All results below come from a machine-learned surrogate that estimates what the named method would give; none is a calculation or measurement. Some random noise has been added.

Density functional theory with surrogate r2SCAN puts the interfacial work of separation (both surfaces relaxed, impurity retained by the one that binds it more strongly) for an interface holding 8.8e14 atoms/cm² of Mn between Mg(0001) and B-ended aluminium diboride-type MgB2(0001) (remark: not checked against measurements) at about 2.83 J/m2.
For a system consisting of the W_i defect with C substituting for O as its nearest neighbour in SnO2 (P42/mnm), the surrogate HSE06 neutral complex binding energy is about 4.1 eV.
Modelling the nearest-neighbour pair of As substituting for Ge and an extra N atom between lattice sites in SiGe (F-43m) with surrogate HSE06, one finds that the binding energy (separated minus paired, all defects neutral) is about 1.1 eV.
Next is a substitutional Al atom where Ir meets Ge(001) (remark: an idealized interface), where surrogate r2SCAN puts the interface segregation energy (lowest-energy interface site minus semiconductor bulk site) at -1.7 eV.
Result for Cr occupying one Te site with the Bi_Mo substitutional defect as its nearest neighbour in monolayer MoTe2, surrogate HSE06 level, binding energy (drop in energy from two distant neutral defects to one neutral pair): 1.5 eV.
If surrogate r2SCAN is used for one Zr atom in an interstitial position located at the Si(111)/IrGe boundary (remark: an idealized interface), the resulting segregation energy per atom (most stable interface position minus a position inside the semiconductor) is -3.5 eV.
If you need the binding energy (drop in energy from two distant neutral defects to one neutral pair) for a pair of adjacent defects in InGaZnO4 (P2/m) comprising the Sr-on-In substitution and the V_Ga defect, surrogate HSE06 gives about -0.4 eV.
[surrogate r2SCAN+rVV10] The relaxed work of separation (cost per unit area of detaching the film, with the impurity on the more favourable face) for a film of Tl(0001) on BaWO4(001) (scheelite structure) with 9.5 Cl atoms per square nanometre at the interface (remark: this method failed a lab check: a work of adhesion's change between two substrates) is 0.26 J/m2.
In the case of BaSi6 on Si(001) with Zr at an interstitial site at the interface (remark: an idealized interface), the dopant segregation energy from surrogate r2SCAN is -1.5 eV.
